Predictions of a model fitted to DFT for materials that may not exist (not first-principles results):

Calculations on an amorphous SiO2/HfO2 gate stack with 50% Gd–50% La oxide dipole layer with ML-DFT (r2SCAN) (remark: a learned potential made the glass; this method failed a lab check; the HfO2 is largely crystalline) yield a threshold voltage shift ΔVth of -0.561 V.